Rough figures, taken from calculations and perturbed at random

HfO2 in Pca21, Al on Hf's site next to La on Hf's site by approximate hybrid DFT (HSE06) (remark: the host may rearrange around Al_Hf–La_Hf(0)) => association energy (neutral pair from neutral constituents, isolated defects minus complex) 1.67 eV
alpha-aluminium oxide in R-3c, Ge–La complex (Ge_Al–La_Al) by approximate hybrid DFT (HSE06) (remark: some electrons of Ge_Al–La_Al(-3) may be the host's own; some electrons of Ge_Al(-3) may be the host's own) => association energy (Fermi energy at the conduction band edge, isolated defects minus complex) 1.1 eV